Surrogate-model predictions

{"formula": "R-3 In6WO12(11-20) on P4/nmm SrHCl(001)", "xc": "ML-r2SCAN+rVV10", "work of separation [J/m²]": 0.53}
{"formula": "Co2MnSi(111) (Fm-3m) on Nb3B2(100) (P4/mbm)", "xc": "ML-r2SCAN+rVV10", "work of separation [J/m²]": 4.91}
{"formula": "tungsten(110) (Im-3m) on iron rhodium (111) (Pm-3m)", "xc": "ML-r2SCAN+rVV10", "work of separation [J/m²]": 4.81}
{"formula": "P4/mbm KAlF4(102) on P63/mmc LiNbO2(0001)", "xc": "ML-r2SCAN+rVV10", "work of separation [J/m²]": 0.65}
{"formula": "V3S(100) (I-42m) on Ca3PN(100) (Pm-3m)", "xc": "ML-r2SCAN+rVV10", "remark": "this method failed a lab check: work of separation", "work of separation [J/m²]": 2.27}
{"formula": "Y(0001) on YPO4(100) (zircon structure)", "xc": "ML-r2SCAN+rVV10", "remark": "this method failed a lab check: a work of adhesion's change between two substrates", "work of separation [J/m²]": 1.32}
{"formula": "tantalum diarsenide (20-1) (C2/m) on niobium(110) (Im-3m)", "xc": "ML-r2SCAN+rVV10", "work of separation [J/m²]": 4.32}
{"formula": "MgAu(111) (Pm-3m) on gallium phosphide (111)B (F-43m)", "xc": "ML-r2SCAN+rVV10", "remark": "this method failed a lab check: work of separation", "work of separation [J/m²]": 1.84}
{"formula": "interface between iridium(001) and tantalum(V) nitride (110) (pseudobrookite type)", "xc": "ML-r2SCAN+rVV10", "remark": "this method failed its lab check", "work of separation [J/m²]": 2.49}
{"formula": "LaGa2(0001) (P6/mmm) on cadmium selenide (11-20) (P6_3mc)", "xc": "ML-r2SCAN+rVV10", "remark": "this method failed a lab check: work of separation", "work of separation [J/m²]": 1.83}
{"formula": "divanadium carbide (010) (Pbcn) on silver oxide (110) (Pn-3m)", "xc": "ML-r2SCAN+rVV10", "remark": "this method failed a lab check: work of separation", "work of separation [J/m²]": 4.62}
{"formula": "titanium monosilicide (001) (Pnma) on molybdenum diphosphide (021) (Cmc2_1)", "xc": "ML-r2SCAN+rVV10", "work of separation [J/m²]": 2.45}
{"formula": "dimolybdenum boride (101) (I4/mcm) on Ti3B4(001) (Immm)", "xc": "ML-r2SCAN+rVV10", "work of separation [J/m²]": 4}
{"formula": "Sr3As4(010) (Fdd2) on magnesium oxide (100) (Fm-3m)", "xc": "ML-r2SCAN+rVV10", "work of separation [J/m²]": 0.44}
{"formula": "tantalum nitride (10-10) (P-62m) on Mg4Ta2O9(0001) (P-3c1)", "xc": "ML-r2SCAN+rVV10", "remark": "this method failed a lab check: work of separation", "work of separation [J/m²]": 2.17}
{"formula": "interface between CuPd(110) and C-terminated Ti3AlC(111) (antiperovskite type)", "xc": "ML-r2SCAN+rVV10", "remark": "this method has passed no lab check, and failed one on pairs that react", "work of separation [J/m²]": 3.82}